Machine-learning estimates, not calculations

We ran ML-estimated HSE06 on B on Hf's site next to interstitial Cr in HfO2 (Pca21) and found that its E_bind (isolated defects minus complex) for neutral pair from neutral constituents is 4.47 eV.